# Neural-network predictions for possibly hypothetical materials (not simulated directly)

When the La$_2$Al$_2$CrRh (010) surface (Cmmm) is calculated with ML-r²SCAN, the surface energy per unit area is 1.00 J m⁻².
When Be$_3$Zn$_2$C$_{10}$O$_6$ (P2/c) is calculated with ML-TASK, the predicted electronic band gap is 1.83 eV.
When AgLi$_2$TaO$_4$ (Imm2) is calculated with ML-r²SCAN, the effective hole mass is 1.94 m_e.
When RaSn (Cmcm) is calculated with ML-r²SCAN, the compression modulus is 26.1 GPa.
We ran ML-HSE on the Ce$_2$CaMnO$_6$ (10-1) surface (P2$_1$/c) (from the bulk band edges) and found that its ionization potential is 5.01 eV.
We ran ML-r²SCAN on Ba12Pd6Sb (Im-3) and found that its predicted electronic band gap is 0.00 eV.
When Nd$_2$Ta$_8$GaB$_6$ (C2/m) is calculated with ML-DFT-LDA, the modulus of rigidity is 109 GPa.
We ran ML-r²SCAN on aluminum dissolved at low concentration in W (Im-3m) and found that its heat of solution ΔH$_{sol}$ from the pure element is 0.02 eV.
When the Si–a-Si$_{0.7}$Al$_{0.3}$O$_{1.13}$N$_{0.48}$ interface is calculated with ML-r2SCAN with hybrid band edges (remark: a learned potential made the glass; this method failed a lab check), the electron injection barrier is 2.11 eV.
We ran ML-r²SCAN on Ga$_8$CoIr$_6$Ru (I4/mmm) and found that its predicted electronic band gap is 0.00 eV.
We ran ML-r2SCAN+rVV10 on KCdAsS4 (P21/m) and found that its CBM effective mass is 0.79 m_e.
When Rh(001) on WB(112) (α-MoB structure) is calculated with ML-r2SCAN+rVV10 (remark: this method failed a lab check), the work of interfacial separation per unit area is 5.11 J m⁻².